Surrogate-model predictions

formula  theory  remark  work of separation [J/m²]
LaPd3(100) on a MgRh2O4(100) substrate  ML-predicted r2SCAN+rVV10  this method failed a lab check: work of separation  4.1